Estimates for ideal, clean interfaces

crystal; theory; work of separation [J/m²]
RbTmS₂(101̄1) [R3̄m]/KYS₂(101̄1) [R3̄m] interface; surrogate r2SCAN+rVV10; 1.19
niobium diselenide (0001) [P6₃/mmc]/Zr₃Al₃C₅(0001) [P6₃/mmc] interface; surrogate r2SCAN+rVV10; 2.53
HoRh(111) [Pm3̄m]/zirconium carbide (100) [Fm3̄m] interface; surrogate r2SCAN+rVV10; 2.76
lithium bromide (100) [Fm3̄m]/Sr₃P₂O₈(011̄2) [R3̄m] interface; surrogate r2SCAN+rVV10; 0.55